Properties predicted by machine learning:

ML-HSEsol run on Cs8AcMg3Be2Bi2Sb5 (P3m1, no. 156) finished: predicted band gap = 1.21 eV
ML-HSE06 run on Rb2KYI6 (Fm-3m) finished: predicted band gap = 4.36 eV
ML-HSE06 run on ordered GeSe0.8S0.2 (Cm, no. 8) finished: predicted band gap = 0.79 eV
ML-HSE06 run on Bi4Ga2O9 (C2/c) finished: predicted band gap = 3.56 eV